Estimates from a network trained on simulations (not first-principles results):

According to ML-r2SCAN+rVV10, C13H10Br5NO (P-1) has a hole effective mass of 7.0 m₀.
At the ML-r2SCAN+rVV10 level, Ge(BF4)2 (C2) shows a predicted energy gap of 6.21 eV.